Machine-learning estimates, not calculations

Compound & Method & Work of separation [J/m2] \\
\hline
R-3m SrSn2As2(0001) on Fd-3m LaRh2(111) & surrogate r²SCAN+rVV10 & 1.51 \\
AlTi₄N₃(0001) with a Nb₃B₄(001) overlayer & surrogate r²SCAN+rVV10 & 4.44 \\
Fm-3m Ca(111) on Pnma NiSi(011) & surrogate r²SCAN+rVV10 & 2.64 \\
Nb₅Si₃(101) with a HoTl(110) overlayer & surrogate r²SCAN+rVV10 & 2.84 \\